Crystal	Symmetry	Functional	Static dielectric constant
SnBi2O5	Cmc21	ML-r2SCAN+rVV10	32.7
FeCrB2O6	R-3	ML-r2SCAN+U and HSE06	10.7
SbAsTe3	Pnma	ML-r²SCAN	96
Zn2Hf4Ca13N16	Pmn21	ML-r2SCAN and PBEsol+U	15.9
PbHfS3	Pbam	ML-HSE06	48.0
NpCo2TeRu2O12	P21/c	ML-r2SCAN and r2SCAN+rVV10	19.9
FeCuBaO3	Pc	ML-r2SCAN+U and HSE06	12.9
Al2CuNdLa2O9	P-3c1	ML-PBEsol+U	33.0
Ca2PdP2O8	C2/c	ML-r2SCAN0	8.7
Ag3SiP7	P21/m	ML-r²SCAN	14.0
PbC10N2H8Br2	C2/m	ML-r2SCAN and r2SCAN+rVV10	6.25
CoCuS2	R-3m	ML-r²SCAN	12.3
Ti3Lu4O12	R-3	ML-HSE06	42.9
TaGaRaO5	C2/c	ML-r²SCAN	23.5
Pb2SiS4	P21/c	ML-r²SCAN	29.2
GaO2	I41/a	ML-r²SCAN	10.7
Ca3AlP3	P21/c	ML-r²SCAN	16.8
Li6Ba3Nb2O11	Pmma	ML-r²SCAN	19.7
GaGeAsS	P3m1	ML-r²SCAN	9.9
CaNb2FeNi6As2O19	Cm	ML-r2SCAN+U, with HSE06's ε∞	15.4
ordered Sr0.75Ca0.25S	Pm-3m	ML-r2SCANh	11.9
Li2Ba2UO2S4	P-1	ML-r²SCAN	13.3
Mg13Se7S6	P63	ML-r²SCAN	7.5
Ca6TeSe3S2	C2/m	ML-r2SCAN and r2SCAN+rVV10	11.3
GaCd2LiTe4	Pmn21	ML-r2SCAN+rVV10	9.6
NaTe2	Pnnm	ML-r2SCAN and HSE06	12.0
Ga4Sc4Sr8O19	Cm	ML-r2SCANh	19.9
Te7O6F30	P-1	ML-r²SCAN	4.89
Sr3ZnGe5O14	P321	ML-r²SCAN	11.7
CaNi2O3	C2/c	ML-r²SCAN	13.7
InAg2BTe4	I-4	ML-r²SCAN	12.4
MnNa4O4	P2/m	ML-r²SCAN	8.0